A fitted model's guesses for known or invented materials (not calculations).

Ti2O(0001) [P-3m1]/W(100) [Im-3m] stack, fit 4 by ML-r²SCAN+rVV10 -> shortest nearest-neighbour distance across the interface 2.55 angstrom
tetragonal Ga6Sr in #123 by ML-r2SCAN -> interband ε2 at 3 eV 21.1